Predictions of a model fitted to DFT (not simulated directly):

formula; space group; system; functional; remark; result
CaLaAgTe3; P21/m; Mn on Ca's site; ML-DD-RSH-CAM; further charges may be stable; charge-state transition level (+/0) referenced to the VBM 0.01 eV
tetragonal Cu2ZnGeSe4 (001)/cubic AlAs (110) stack; -; -; ML-r2SCAN+rVV10 with HSE06 band edges; -; valence-band offset (film minus the substrate) 0.63 eV
Zr4TlC2; P63/mmc; (10-11) surface; ML-DFT-r2SCAN; -; work function φ 3.52 eV
NbPtC; Cmcm; (311) surface; ML-DFT-r2SCAN; -; work function φ 4.36 eV
β-Al1.25In0.25Ga0.5O3/β-(AlxGa1−x)2O3 (x = 0.625) (substrate: β-Ga2O3(001)); -; -; an ML model of a dielectric-dependent hybrid with spin–orbit coupling; this method failed a lab check; valence-band offset (first layer minus the second layer) -0.01 eV
crystalline MoVN2 on HfO2; -; -; ML-DFT-r2SCAN; "a learned potential made the glass; this method failed a lab check"; effective work function 3.99 eV
non-crystalline S56Sb14Zr30; -; -; ML-DFT-r2SCAN; a learned potential made the glass; low-frequency dielectric constant 23.9
(001) As4 Be5 K2 surface; No. 2; from the bulk band edges; ML-DFT-HSE06; -; ionization potential (IP) 1.90 eV
non-crystalline Si0.54Zn0.46O1.54; -; -; ML-r2SCAN with HSE06's shift; "a learned potential made the glass; this method failed a lab check"; predicted Tauc gap 4.22 eV
Sb4 Ta1 Ti1 Zn2 Zr8; No. 121; -; ML-r2SCAN+rVV10; -; predicted energy gap 0.00 eV
Au2 Ge4 Ra1 S4 Se3; No. 115; -; ML-DFT-HSE06; -; predicted energy gap 1.47 eV
amorphous SiO2/HfO2 with an oxide layer of 50% Tc and 50% La; -; -; ML-DFT-r2SCAN; "a learned potential made the glass; this method failed a lab check; the HfO2 is largely crystalline"; gate threshold voltage shift -0.450 V
amorphous Zr54La33Hf13 oxide; -; -; ML-r2SCAN+rVV10; a learned potential made the glass; Young's modulus 115 GPa
C3 Cr2 N6; No. 167; -; ML-DFT-r2SCAN; -; modulus of rigidity 48.8 GPa
Au3 Mg4 Pd2; No. 12; -; ML-DFT-r2SCAN; -; predicted energy gap 0.00 eV
AlN (10-10) with a BaSi6 overlayer; -; -; ML-r2SCAN with HSE06 band edges; this method failed a lab check; n-type SBH 2.03 eV